Estimated by a model fitted to DFT

compound & functional & remark & interface separation energy [J m⁻²] \\
\hline
I41md NbAs (001) deposited on Fd-3m YPt2 (100) & estimated r²SCAN+rVV10 & - & 3.63 \\
Pm-3n Mo3Si (110) deposited on P4mm BaTiO3 (110) & estimated r²SCAN+rVV10 & this method failed a lab check: work of separation & 2.11 \\
Fm-3m YP (100) deposited on Fm-3m Na2S (111) & estimated r²SCAN+rVV10 & this method failed a lab check: work of separation & 0.45 \\
P-4m2 InGaAs2(112) [zincblende (110)] on P21/c Ca3WO6(10-1) & estimated r²SCAN+rVV10 & - & 1.24 \\
P6222 TaGe2(0001) on I-42d CuPN2(100) & estimated r²SCAN+rVV10 & this method failed a lab check: work of separation & 2.66 \\
Pbcn W2C (101) deposited on Im-3m Na (110) & estimated r²SCAN+rVV10 & - & 1.56 \\
P213 RhSi(110) on R-3m CuInO2(01-12) & estimated r²SCAN+rVV10 & this method failed a lab check: work of separation & 1.46 \\
F-43m ZnS (110) deposited on P-43m Cu3NbS4 (100) & estimated r²SCAN+rVV10 & - & 0.58 \\
Pm-3m HoTl (100) deposited on P-6m2 ZrTe (11-20) & estimated r²SCAN+rVV10 & - & 2.09 \\
Fm-3m NbN(100) on I-42m Cu2HgSiTe4(001) & estimated r²SCAN+rVV10 & this method failed a lab check: work of separation & 1.05 \\
Fm-3m ZrB12 (110) deposited on P21/c TaON (100) & estimated r²SCAN+rVV10 & this method failed a lab check: work of separation & 2.19 \\
Pnma Ni2Ge(101) on P63/mmc Er(0001) & estimated r²SCAN+rVV10 & - & 3.58 \\